Output of a DFT surrogate for real and hypothetical materials (not simulated directly):

| Crystal | Functional | Schottky barrier height for electrons [eV] |
|---|---|---|
| Ni(111) on SrO(001) (rock salt structure) | ML-r2SCAN+rVV10 with HSE06 band edges | 2.36 |
| Zn(0001) on BeO(10−10) (wurtzite structure) | ML-r2SCAN+rVV10 with HSE06 band edges | 4.86 |
| RuAl(110) on ZnO(11−20) (wurtzite structure) | ML-r2SCAN+rVV10 with HSE06 band edges | -0.04 |
| Os(0001)–LaScO₃(001) (orthorhombic perovskite structure) interface | ML-r2SCAN+rVV10 with HSE06 band edges | 2.51 |
| Ni(001)–Mg₂SiO₄(100) (olivine structure) interface | ML-r2SCAN+rVV10 with HSE06 band edges | 3.33 |
| Ir(001)–MgTiO₃(101̄4) (ilmenite structure) interface | ML-r2SCAN+rVV10 with HSE06 band edges | 1.66 |
| Nb(110)–LaGaO₃(120) (orthorhombic perovskite structure) interface | ML-r2SCAN+rVV10 with HSE06 band edges | 1.74 |
| Co(0001)–LaAlO₃(101̄4) (rhombohedral perovskite structure) interface | ML-r2SCAN+rVV10 with HSE06 band edges | 1.56 |
| La(111)–SiO₂(111) (α-cristobalite structure) interface | ML-r2SCAN+rVV10 with HSE06 band edges | 3.16 |
| Ni(111)–InTaO₄(1̄11) (wolframite structure) interface | ML-r2SCAN+rVV10 with HSE06 band edges | 2.11 |
| TiAl(101)–LiGaO₂(100) (β-NaFeO2 structure) interface | ML-r2SCAN+rVV10 with HSE06 band edges | 0.92 |
| Rh(001) on KCl(110) (rock salt structure) | ML-r2SCAN+rVV10 with HSE06 band edges | 2.57 |
| Sr(111) on ZrSiO4(100) (zircon structure) | ML-r2SCAN+rVV10 with HSE06 band edges | 1.10 |
| Hf(0001)–LaOBr(001) (matlockite structure) interface | ML-r2SCAN+rVV10 with HSE06 band edges | 1.06 |
| Cu₃Au(111)–ZnGa₂O₄(001) (spinel structure) interface | ML-r2SCAN+rVV10 with HSE06 band edges | 1.29 |
| Cu₃Au(111)–Y₂Si₂O₇(111) (thortveitite structure) interface | ML-r2SCAN+rVV10 with HSE06 band edges | 2.72 |
| Ag(001)–SrMoO₄(001) (scheelite structure) interface | ML-r2SCAN+rVV10 with HSE06 band edges | 0.81 |
| Ir(001)–KCl(001) (rock salt structure) interface | ML-r2SCAN+rVV10 with HSE06 band edges | 3.19 |
| Zr(0001) on B2O3(01−11) (trigonal boria structure) | ML-r2SCAN+rVV10 with HSE06 band edges | 3.11 |
| Al₃Sc(111)–ZrO₂(111) (baddeleyite structure) interface | ML-r2SCAN+rVV10 with HSE06 band edges | 1.00 |
| Pb(111)–YAlO₃(001) (orthorhombic perovskite structure) interface | ML-r2SCAN+rVV10 with HSE06 band edges | 3.40 |
| Ag(111) on YAlO3(001) (orthorhombic perovskite structure) | ML-r2SCAN+rVV10 with HSE06 band edges | 3.61 |
| Au(001)–BP(110) (zinc blende structure) interface | ML-r2SCAN+rVV10 with HSE06 band edges | 1.29 |
| Cd(0001)–Li₂SiO₃(100) (lithium metasilicate structure) interface | ML-r2SCAN+rVV10 with HSE06 band edges | 3.32 |